ML-r2SCAN+rVV10 predicts that amorphous Al60Ti28Ba12 oxide (remark: a learned potential made the glass) has a Young's modulus of 112 GPa.